At the ML-r2SCAN+rVV10 level, Ca(111) on Si3N4(10−10) (α-silicon nitride structure) (remark: this method failed a lab check) shows an equilibrium contact angle of 0 degrees.